Estimated by a model fitted to DFT

{"formula": "tetragonal HfH2(101) on hexagonal C(0001)", "xc": "estimated r2SCAN+rVV10", "ideal work of separation [J m-2]": 0.43}
{"formula": "hexagonal WN(0001) on tetragonal TiGa3(112)", "xc": "estimated r2SCAN+rVV10", "ideal work of separation [J m-2]": 4.46}
{"formula": "hexagonal Hf(0001) on cubic Nb3Sn(111)", "xc": "estimated r2SCAN+rVV10", "ideal work of separation [J m-2]": 3.64}
{"formula": "tetragonal CoGa3(001) on L10 MnPt(001)", "xc": "estimated r2SCAN+rVV10", "ideal work of separation [J m-2]": 3.54}
{"formula": "hexagonal ZrB2(10-11) on cubic La2O3(110)", "xc": "estimated r2SCAN+rVV10", "remark": "this method failed a lab check: work of separation", "ideal work of separation [J m-2]": 1.3}
{"formula": "orthorhombic YGe(001) on orthorhombic BaCO3(101)", "xc": "estimated r2SCAN+rVV10", "remark": "this method failed a lab check: work of separation", "ideal work of separation [J m-2]": 0.91}
{"formula": "tetragonal Nb5Te4(110) on trigonal SrMg2Bi2(10-11)", "xc": "estimated r2SCAN+rVV10", "remark": "this method failed a lab check: work of separation", "ideal work of separation [J m-2]": 0.4}
{"formula": "Pnma ZrGe(001) on I-42d AgAlSe2(101)", "xc": "estimated r2SCAN+rVV10", "remark": "this method failed a lab check: work of separation", "ideal work of separation [J m-2]": 1.16}
{"formula": "orthorhombic Nb3B4(101) on orthorhombic FeAl6(001)", "xc": "estimated r2SCAN+rVV10", "ideal work of separation [J m-2]": 3.7}
{"formula": "antifluorite Rh2P(110) on tetragonal CuGaSe2(110)", "xc": "estimated r2SCAN+rVV10", "remark": "this method failed a lab check: work of separation", "ideal work of separation [J m-2]": 1.74}
{"formula": "Cd(0001)/Li2CO3(001) interface", "xc": "estimated r2SCAN+rVV10", "remark": "this method failed a lab check: a work of adhesion's change between two substrates", "ideal work of separation [J m-2]": 0.37}
{"formula": "antifluorite Rh2P(110) on cubic ScPdSb(110)", "xc": "estimated r2SCAN+rVV10", "remark": "this method failed a lab check: work of separation", "ideal work of separation [J m-2]": 2.46}